Machine-learning estimates, not calculations

β-Ga₂O₃ (C2/m), interstitial aluminum (Alᵢ) diffusion, +1 charge state; ML-predicted DFT (r2SCAN); migration barrier: 1.29 eV
4H-CSi (P6₃mc), vacancy-assisted diffusion of substitutional cobalt on carbon sites, +2 charge state; ML-estimated hybrid DFT (HSE06); migration barrier: 4.81 eV
monoclinic HfO₂ (P2₁/c), defect pair of oxygen-site selenium and hafnium-site titanium (Se(O)–Ti(Hf)); ML-estimated hybrid DFT (HSE06); association energy (energy cost of separating the pair) for Se(O) (q = 0) + Ti(Hf) (q = -2) -> (Se(O)–Ti(Hf)) (q = -2): 0.74 eV
wurtzite GaN (P63mc), Be on Ga's site next to Na on Ga's site; ML-predicted hybrid DFT (HSE06) (remark: shallow levels aren't counted); (+1/0) charge transition level above the VBM: 0.23 eV